Estimated by a model fitted to DFT

At the surrogate HSE06 level, Zn on Al's site next to interstitial Cl in α-Al2O3 shows a binding energy for Zn_Al(0) + Cl_i(+1) → Zn_Al–Cl_i(+1) of 0.92 eV.